| Compound | Symmetry | Method | Mean ε2 over 800–2500 nm (interband only, no Drude term) |
|---|---|---|---|
| intermetallic LaAl | Pbam, no. 55 | ML-r2SCAN | 46 |
| intermetallic Ni5AuMn6 | Cmmm, no. 65 | ML-r2SCAN | 18 |
| Hf2RuSi2 | C2/m | ML-r2SCAN | 31 |
| barium magnesium zinc germanide (Ba2MgZn6Ge5) | F-43m, no. 216 | ML-r2SCAN | 20 |
| In2GeRuRhO6 | Pm | ML-r2SCAN | 5 |
| intermetallic MnPt12In3 | P4/mmm, no. 123 | ML-r2SCAN | 39 |
| intermetallic Zn10AgPd23Pt7 | C2/c, no. 15 | ML-r2SCAN | 54 |
| intermetallic AgGa8 | I4/mmm, no. 139 | ML-r2SCAN | 93 |
| intermetallic ZrRu4Fe5 | P4/mmm, no. 123 | ML-r2SCAN | 47 |
| Ba4Sn3 | I-43d | ML-r²SCAN+rVV10 | 12 |
| lanthanum copper arsenide (LaCuAs2) | Pnma, no. 62 | ML-r2SCAN | 13 |
| zirconium manganese antimonide (Zr6MnSb2) | P-62m, no. 189 | ML-r2SCAN | 38 |
| Sb2Ga2Bi | I4/mmm, no. 139 | ML-r2SCAN | 58 |
| AgGe2Pt | C2/m, no. 12 | ML-r2SCAN | 39 |
| calcium copper zinc germanide (Ca2CuZn3Ge4) | P-4m2, no. 115 | ML-r2SCAN | 24 |
| U3Sn4 | I-43d | ML-r²SCAN+rVV10 | 36 |